## amorphous Ga19Hf9.5Zr8O63.5
ML-r2SCAN with HSE06's shift results
remark: a learned potential made the glass; this method failed a lab check
estimated Tauc band gap: 4.9 eV

## amorphous Al23S44Te33
ML-r2SCAN with HSE06's shift results
remark: a learned potential made the glass; this method failed a lab check
estimated Tauc band gap: 0.9 eV

## amorphous Bi14.3Ta9.3Ti7.5Ba4.6O64.3
ML-r2SCAN with HSE06's shift results
remark: a learned potential made the glass; this method failed a lab check
estimated Tauc band gap: 3.9 eV

## amorphous Sb60Al28Ta12 oxynitride with 11% N
ML-r2SCAN with HSE06's shift results
remark: a learned potential made the glass; this method failed a lab check
estimated Tauc band gap: 3.6 eV

## amorphous Y64Sr36 oxynitride with 42% N
ML-r2SCAN with HSE06's shift results
remark: a learned potential made the glass; this method failed a lab check
estimated Tauc band gap: 2.7 eV

## amorphous Pb34.5Sr9.4B5.4O48.2N2.5
ML-r2SCAN with HSE06's shift results
remark: a learned potential made the glass; this method failed a lab check
estimated Tauc band gap: 2.7 eV

## amorphous Hf72Al16La12 oxide
ML-r2SCAN with HSE06's shift results
remark: a learned potential made the glass; this method failed a lab check
estimated Tauc band gap: 5.6 eV

## amorphous Si29.7B9.9O32.6N27.8
ML-r2SCAN with HSE06's shift results
remark: a learned potential made the glass; this method failed a lab check
estimated Tauc band gap: 5.1 eV

## amorphous P47Si43Al10 oxide
ML-r2SCAN with HSE06's shift results
remark: a learned potential made the glass; this method failed a lab check
estimated Tauc band gap: 7.6 eV

## amorphous Al41La33Si26 oxide
ML-r2SCAN with HSE06's shift results
remark: a learned potential made the glass; this method failed a lab check
estimated Tauc band gap: 6.3 eV

## amorphous BiPTeSe (atomic ratio Bi:P:Te:Se = 18:12:16:54)
ML-r2SCAN with HSE06's shift results
remark: a learned potential made the glass; this method failed a lab check
estimated Tauc band gap: 1.2 eV

## amorphous Y18.2Si17.3Al6.8O28.8N28.8
ML-r2SCAN with HSE06's shift results
remark: a learned potential made the glass; this method failed a lab check
estimated Tauc band gap: 4.2 eV

## amorphous Si23.2Ge5.7Ti3B1.7O66.4
ML-r2SCAN with HSE06's shift results
remark: a learned potential made the glass; this method failed a lab check
estimated Tauc band gap: 5.3 eV

## amorphous GeAsSb (atomic ratio Ge:As:Sb = 45:35:20)
ML-r2SCAN with HSE06's shift results
remark: a learned potential made the glass; this method failed a lab check
estimated Tauc band gap: 0.3 eV

## amorphous S10As90
ML-r2SCAN with HSE06's shift results
remark: a learned potential made the glass; this method failed a lab check
estimated Tauc band gap: 1.0 eV

## amorphous GeSiSbTe (atomic ratio Ge:Si:Sb:Te = 33:4:7:56)
ML-r2SCAN with HSE06's shift results
remark: a learned potential made the glass; this method failed a lab check
estimated Tauc band gap: 0.5 eV

## amorphous Hf19.4Zr7.8Y4.4Ti2.4O65.9
ML-r2SCAN with HSE06's shift results
remark: a learned potential made the glass; this method failed a lab check
estimated Tauc band gap: 4.6 eV

## amorphous GeSiTeS (atomic ratio Ge:Si:Te:S = 10:12:64:14)
ML-r2SCAN with HSE06's shift results
remark: a learned potential made the glass; this method failed a lab check
estimated Tauc band gap: 0.7 eV

## amorphous Si24.2Ca13.6O62.1
ML-r2SCAN with HSE06's shift results
remark: a learned potential made the glass; this method failed a lab check
estimated Tauc band gap: 6.5 eV

## amorphous W14P8.7Bi5.3O71.9
ML-r2SCAN with HSE06's shift results
remark: a learned potential made the glass; this method failed a lab check
estimated Tauc band gap: 4.1 eV

## amorphous GaSiTeS (atomic ratio Ga:Si:Te:S = 10:30:36:24)
ML-r2SCAN with HSE06's shift results
remark: a learned potential made the glass; this method failed a lab check
estimated Tauc band gap: 1.5 eV

## amorphous WAsTe (atomic ratio W:As:Te = 13:5:82)
ML-r2SCAN with HSE06's shift results
remark: a learned potential made the glass; this method failed a lab check
estimated Tauc band gap: 0.7 eV

## amorphous Al24.8Si17.2O30.7N27.3
ML-r2SCAN with HSE06's shift results
remark: a learned potential made the glass; this method failed a lab check
estimated Tauc band gap: 4.9 eV

## amorphous Si21.6Al12Zr1.8O64.7
ML-r2SCAN with HSE06's shift results
remark: a learned potential made the glass; this method failed a lab check
estimated Tauc band gap: 5.9 eV

## amorphous N48Ge16Te36
ML-r2SCAN with HSE06's shift results
remark: a learned potential made the glass; this method failed a lab check
estimated Tauc band gap: 1.4 eV

## amorphous Si53B17Y16Li14 oxide
ML-r2SCAN with HSE06's shift results
remark: a learned potential made the glass; this method failed a lab check
estimated Tauc band gap: 6.7 eV

## amorphous La21.4Si8.9Zr6.6O63.1
ML-r2SCAN with HSE06's shift results
remark: a learned potential made the glass; this method failed a lab check
estimated Tauc band gap: 5.5 eV

## Ge64In21Se8Ga7 glass
ML-r2SCAN with HSE06's shift results
remark: a learned potential made the glass; this method failed a lab check
estimated Tauc band gap: 0.3 eV

## amorphous Si21.9B11.6Ti1.8O64.7
ML-r2SCAN with HSE06's shift results
remark: a learned potential made the glass; this method failed a lab check
estimated Tauc band gap: 5.5 eV

## amorphous B26.5Al7Te5.4O61.1
ML-r2SCAN with HSE06's shift results
remark: a learned potential made the glass; this method failed a lab check
estimated Tauc band gap: 4.7 eV

## amorphous Ba20.5Te19.7O59.8
ML-r2SCAN with HSE06's shift results
remark: a learned potential made the glass; this method failed a lab check
estimated Tauc band gap: 3.8 eV

## amorphous Zr17.6Al9.8Ta6.4O66.1
ML-r2SCAN with HSE06's shift results
remark: a learned potential made the glass; this method failed a lab check
estimated Tauc band gap: 5.0 eV